Machine-learned estimates follow: all values approximate what the named method would give, and none is a calculation or measurement. Some random noise has been added.

For a cluster of three In and one C substituted next to a vacancy in diamond-cubic Ge, the cluster binding energy (isolated neutral vacancy and dopants minus the neutral cluster) expected from ML-predicted HSE06 is 3.07 eV.
ML-predicted HSE06 predicts the vacancy-dopant cluster binding energy (amount by which the neutral cluster lies below all its isolated neutral parts) for the vacancy-centred In2Al2V cluster in elemental silicon-I to be 5.92 eV.
Modelling a substitutional Sb atom in the interfacial region of CoSi2 (fluorite type)/SiGe(100) (remark: an idealized interface) with ML-predicted r2SCAN, one finds that the solute segregation energy (energy with the dopant at its preferred interface site less that with it in the semiconductor) is -1.0 eV.
Note on the Pd interstitial located at the Si(110)/ScCo boundary (remark: an idealized interface): segregation energy (negative when the best interface site is more stable than a site inside the semiconductor) with ML-predicted r2SCAN is about -1.3 eV.
Method: ML-predicted r2SCAN; property: dopant segregation energy; structure: In at a site normally held by Si at an interface site in the Pb (fcc)/SiGe(110) stack (remark: an idealized interface); value: -1.23 eV.
For a defect pair of S at an interstitial site and Ta at an interstitial site in Si, the complex binding energy for neutral pair from neutral constituents (positive if bound) expected from ML-predicted HSE06 is 0.31 eV.
Based on ML-predicted r2SCAN, the interface segregation energy for a substitutional B atom at the plane of contact between amorphous Al2Mg2O5 and Si(100) (remark: an idealized interface; a learned potential made the glass) is estimated at -1.04 eV.
Property: neutral-interstitial binding energy; system: a single Ti interstitial attached to the SiV complex in germanium; ML-predicted HSE06 value: 3.77 eV.
ML-predicted HSE06 | a defect pair of manganese in an interstitial position and a tin-on-gallium substitution (Mn_i–Sn_Ga) in GaN | binding energy (positive if they attract) (between neutral defects) | 0.7 eV
In the ML-predicted r2SCAN description of substitutional Ga on the Si site placed at the amorphous Hf2La2O7-on-Si(100) interface (remark: an idealized interface; a learned potential made the glass), the interface segregation energy (referenced to the dopant inside the semiconductor, negative if the best interface site attracts it) is 0.0 eV.
Based on ML-predicted r2SCAN, the relaxed interfacial work of separation for TiN(001) deposited over F at an areal density of 2.9 nm^-2 on VB(111) (remark: not checked against measurements) is estimated at 0.6 J m⁻².
Turning to a monovacancy with one In and three Ge substituted in its first shell in silicon, the ML-predicted HSE06 total binding energy (fully separated minus clustered, neutral charge states throughout) amounts to 3.3 eV.
The short answer is that the ML-predicted r2SCAN segregation energy per dopant atom for a single O interstitial at an interface site in the NiAs/SiGe(100) stack (remark: an idealized interface) is -1.01 eV.
The ML-predicted HSE06 result for the neutral-interstitial binding energy of diamond cubic Si (Fd-3m) containing an extra Mn atom between lattice sites attached to a vacant site bordered by four C in substitutional positions is 1.7 eV.
